Q: What does ML-HSE06 + spin-orbit coupling give for the interface of ZnO with Ga0.9375Al0.0625N (substrate: GaN(10−10)) (remark: this method failed a lab check)?
A: The conduction band offset of Al0.0625Ga0.9375N with respect to ZnO is 0.41 eV.

Task: estimate the ML-HSE06 + spin-orbit coupling result for the interface of GaN with In0.3125Al0.4375Ga0.25N (substrate: In0.1875Ga0.8125N(0001)) (remark: this method failed a lab check).
Answer: conduction band offset of In0.3125Al0.4375Ga0.25N with respect to GaN -0.27 eV

Task: estimate the ML-HSE06 + spin-orbit coupling result for the interface of In0.75Ga0.25As0.8125Sb0.1875 with InAs (substrate: GaSb(001)) (remark: this method failed a lab check).
Answer: conduction band offset of InAs with respect to In0.75Ga0.25As0.8125Sb0.1875 -0.06 eV

Task: estimate the ML-HSE06 + spin-orbit coupling result for the interface of Ga0.125In0.875As with Ga0.75Al0.25As (substrate: In0.25Al0.75As(001)) (remark: this method failed a lab check).
Answer: conduction band offset of Al0.25Ga0.75As with respect to In0.875Ga0.125As 0.67 eV